Crystal  Symmetry  Case  Method  Remark  Result
Ba<sub>3</sub>Nb<sub>6</sub>Si<sub>4</sub>O<sub>26</sub>  P-62m  -  ML-DFT (r2SCAN)  without LO-TO splitting  highest zone-center phonon 1142 cm⁻¹
HfO<sub>2</sub> covered by NbRu  -  -  ML-DFT (r2SCAN)  a learned potential made the glass; this method failed a lab check  effective work function 3.9 eV
AgMgGaTe<sub>3</sub>  C222<sub>1</sub>  neutral Ag-site vacancy (V<sub>Ag</sub>), Ag-rich chemical potentials  ML-DFT (r2SCAN)  -  formation energy 0.7 eV
Al host with N solute at T = 650 K  -  -  ML-DFT (r2SCAN)  -  free energy of segregation to grain boundaries -0.3 eV
film of Cmcm YGe<sub>3</sub>(010) on P6<sub>3</sub>mc AlN(10-10)  -  -  ML-r2SCAN+rVV10  this method failed a lab check  work of separation 2.1 J/m²
Fm-3m Au(111)/I4/mmm SrO<sub>2</sub>(001) stack  -  -  ML-r2SCAN+rVV10 with HSE06 band edges  this method failed a lab check  electron barrier 3.1 eV
junction between Ga<sub>0.8125</sub>Al<sub>0.1875</sub>N and In<sub>0.0625</sub>Al<sub>0.8125</sub>Ga<sub>0.125</sub>N (substrate: GaN(0001))  -  -  ML-HSE06 + spin-orbit coupling  this method failed a lab check  hole barrier from the first layer into the second 0.3 eV
amorphous IGZO (Ga:In:Zn = 62:20:18)  -  -  ML-r2SCAN+rVV10  a learned potential made the glass  formation energy -1.9 eV/atom
Sc<sub>2</sub>MnTh<sub>3</sub>C<sub>6</sub>  C2/m  -  ML-DFT (r2SCAN)  -  bulk modulus 148 GPa
film of Pm-3m RbCaF<sub>3</sub>(110) on Fm-3m Ni(100), coincidence cell 3  -  -  ML-r2SCAN+rVV10  this method failed a lab check  work of separation 1.1 J/m²
Sr<sub>16</sub>Mg<sub>7</sub>Sc<sub>2</sub>W<sub>7</sub>O<sub>47</sub>  P1  (1-10) surface  ML-DFT-PBEsol  -  ionization energy 5.1 eV
Al(001) on a rhombohedral perovskite-type LaAlO<sub>3</sub>(10−10) substrate  -  -  ML-r2SCAN+rVV10  this method failed a lab check  work of separation 1.1 J/m²
Cs<sub>2</sub>MnSi<sub>5</sub>S<sub>12</sub>  P4/n  (100) surface  ML-DFT (r2SCAN)  -  ionization energy 4.9 eV
CaBiO<sub>2</sub>Cl  Cmcm  -  ML-r2SCAN+rVV10  -  shear modulus 28 GPa
Ca<sub>4</sub>ZnHg<sub>2</sub>Ge<sub>4</sub>P<sub>10</sub>  P2<sub>1</sub>/c  (131) surface  ML-DFT (r2SCAN)  -  surface energy 0.7 J/m²
film of Fm-3m DyH<sub>2</sub>(111) on Fm-3m YP(100)  -  -  ML-r2SCAN+rVV10  this method failed a lab check  work of separation 1.2 J/m²
Rh<sub>7</sub>MnSi<sub>16</sub>  P4/mmm  -  ML-DFT (r2SCAN)  -  shear modulus 49 GPa
Ca<sub>2</sub>Sm<sub>3</sub>Pt<sub>3</sub>  P6<sub>3</sub>/mcm  (11-22) surface  ML-DFT (r2SCAN)  -  surface energy 0.9 J/m²
Dy<sub>4</sub>Sc<sub>4</sub>In<sub>5</sub>Ga<sub>5</sub>Ag<sub>4</sub>  I-4m2  (118) surface  ML-DFT (r2SCAN)  -  work function 3.9 eV
film of F-43m VFeSb(110) on Ia-3 Ho<sub>2</sub>O<sub>3</sub>(110), coincidence cell 2  -  -  ML-r2SCAN+rVV10  this method failed a lab check  work of separation 1.4 J/m²
two-layer NaB(OH)<sub>4</sub>  -  -  ML-r2SCAN+rVV10  this method failed a lab check  work of separation 0.56 J/m²
amorphous hafnium boron zirconium oxide (B/(Hf+B+Zr) = 0.23, Zr/(Hf+B+Zr) = 0.08)  -  -  ML-DFT (r2SCAN)  a learned potential made the glass  static dielectric constant 16
ZnGeAs<sub>2</sub>  Pca2<sub>1</sub>  H interstitial (H<sub>i</sub>)  an ML model of the study of a defect (r2SCAN, against HSE06's band edges)  further charges may be stable  defect's formation energy in mid-gap, under the growth that favours it 1.8 eV
C<sub>22</sub>H<sub>18</sub>Cu<sub>4</sub>I<sub>4</sub>N<sub>4</sub>S<sub>2</sub>  P-1  -  ML-r2SCAN+rVV10  -  formation energy 0.0 eV per atom
Hf<sub>2</sub>Pd/Cd<sub>2</sub>SeTe(110) Schottky junction  -  -  ML-DFT (r2SCAN)  -  interface energy 0.3 J/m²
amorphous Si-Te-Se-Ge (26 at.% Te, 22 at.% Se and 19 at.% Ge, balance Si)  -  -  ML-r2SCAN+rVV10  a learned potential made the glass  formation energy 0.0 eV/atom
SrFeSi2O6  C2221  -  ML-r2SCAN+U  -  estimated band gap 3.1 eV
Na3CuF6  Ia-3  -  ML-r2SCAN+U  -  formation energy -2.5 eV per atom
Fm-3m CaTe(100) on Fm-3m Na2Te(110), fit 2  -  -  ML-r2SCAN+rVV10 with HSE06 band edges  -  valence offset (film less substrate) 0.6 eV
PdBi<sub>2</sub> contact to ML Bi<sub>2</sub>Se<sub>3</sub>  -  -  ML-r2SCAN+rVV10  -  unrelaxed work of separation 0.4 J/m²
RbTiSbO<sub>4</sub>  P2<sub>1</sub>/m  Ti vacancy (V<sub>Ti</sub>) diffusion, ion charge: 2, path: the easiest  ML-HSE06 on a learned potential's paths  -  migration barrier 1.4 eV
Mn  I-43m  single silicon impurity atom  ML-DFT (r2SCAN)  -  heat of solution from its element -1.0 eV